Estimates from a network trained on simulations for materials that may not exist (not first-principles results):

Ba2TiO4 [P-4], (102) surface, from the bulk band edges by ML-hybrid DFT (HSE06) -> conduction band minimum below the vacuum level 0.35 eV
(001) BaMg(AsO<sub>4</sub>)F surface [P2<sub>1</sub>2<sub>1</sub>2<sub>1</sub>], from the bulk band edges by ML-DFT (r2SCAN) -> conduction band minimum below the vacuum level 1.41 eV
(11-1) CaMnSi<sub>2</sub>O<sub>6</sub> surface [C2/c], from the bulk band edges by ML-r²SCAN+U -> conduction band minimum below the vacuum level 1.28 eV
(210) Sr<sub>3</sub>Ge<sub>2</sub>As<sub>4</sub> surface [P2<sub>1</sub>/c], from the bulk band edges by ML-r²SCAN+rVV10 -> conduction band minimum below the vacuum level 3.02 eV
magnesium beryllium sulfide Mg<sub>3</sub>BeS<sub>4</sub> [R-3m], (01-18) facet, from the bulk band edges by ML-hybrid DFT (HSE06) -> conduction band minimum below the vacuum level 2.11 eV
(110) C<sub>4</sub>Cl<sub>6</sub>DyFO<sub>6</sub> surface [C2/m], from the bulk band edges by ML-r²SCAN+rVV10 (remark: 4f levels left out) -> conduction band minimum below the vacuum level 3.25 eV
zinc holmium sulfide ZnHo<sub>2</sub>S<sub>4</sub> [Pnma], (100) facet, from the bulk band edges by ML-hybrid DFT (HSE06) (remark: 4f levels left out) -> conduction band minimum below the vacuum level 3.76 eV
(111) anti-bixbyite Ca<sub>3</sub>N<sub>2</sub> surface, from the bulk band edges by ML-hybrid DFT (HSE06) -> conduction band minimum below the vacuum level 0.69 eV
bismuth aluminum sulfide BiAlS<sub>3</sub> [Pnma], (112) facet, from the bulk band edges by ML-hybrid DFT (HSE06) -> conduction band minimum below the vacuum level 4.18 eV
strontium zinc oxide SrZnO<sub>2</sub> [Pnma], (101) facet, from the bulk band edges by ML-DFT (r2SCAN) -> conduction band minimum below the vacuum level 1.60 eV
(12-2) Ba<sub>9</sub>Ra<sub>3</sub>Lu<sub>4</sub>In<sub>12</sub>O<sub>36</sub> surface [P1], from the bulk band edges by ML-hybrid DFT (HSE06) -> conduction band minimum below the vacuum level 2.25 eV
mercury zinc sulfide HgZnS<sub>2</sub> [I-42d], (110) facet, from the bulk band edges by ML-DFT (r2SCAN) -> conduction band minimum below the vacuum level 4.97 eV
Hf2ZrO6 [P42/mnm], (001) surface, from the bulk band edges by ML-DFT (r2SCAN) -> conduction band minimum below the vacuum level 2.19 eV
gallium oxide Ga<sub>2</sub>O<sub>3</sub> [P-42<sub>1</sub>c], (210) facet, from the bulk band edges by ML-DFT (r2SCAN) -> conduction band minimum below the vacuum level 4.74 eV
indium gallium phosphide InGaP<sub>2</sub> [R3m], (01-18) facet, from the bulk band edges by ML-hybrid DFT (HSE06) -> conduction band minimum below the vacuum level 4.00 eV
calcium palladium sulfide Ca<sub>2</sub>Pd<sub>2</sub>S<sub>5</sub> [R-3], (10-14) facet, from the bulk band edges by ML-hybrid DFT (HSE06) -> conduction band minimum below the vacuum level 4.14 eV
strontium gallium nitride Sr<sub>3</sub>GaN<sub>3</sub> [P2<sub>1</sub>/c], (100) facet, from the bulk band edges by ML-DFT (r2SCAN) -> conduction band minimum below the vacuum level 0.08 eV
CaCu4S3 [Cmcm], (001) surface, from the bulk band edges by ML-hybrid DFT (HSE06) -> conduction band minimum below the vacuum level 3.80 eV
(100) ZnSnAsSb surface [I2<sub>1</sub>2<sub>1</sub>2<sub>1</sub>], from the bulk band edges by ML-DFT (r2SCAN) -> conduction band minimum below the vacuum level 4.60 eV
tin oxide Sn<sub>3</sub>O<sub>4</sub> [Pbam], (110) facet, from the bulk band edges by ML-hybrid DFT (HSE06) -> conduction band minimum below the vacuum level 3.32 eV
SrCu2SnSe4 [Ama2], (011) surface, from the bulk band edges by ML-r²SCAN+rVV10 -> conduction band minimum below the vacuum level 4.12 eV
Mn2TeO6 [P21/c], (001) surface, from the bulk band edges by ML-hybrid DFT (HSE06) -> conduction band minimum below the vacuum level 5.26 eV
calcium gallium tin oxide Ca<sub>3</sub>Ga<sub>2</sub>Sn<sub>3</sub>O<sub>12</sub> [P-1], (10-1) facet, from the bulk band edges by ML-DFT (r2SCAN) -> conduction band minimum below the vacuum level 3.55 eV
lanthanum tantalum oxide LaTaO<sub>4</sub> [P2/c], (10-1) facet, from the bulk band edges by ML-DFT (r2SCAN) -> conduction band minimum below the vacuum level 2.18 eV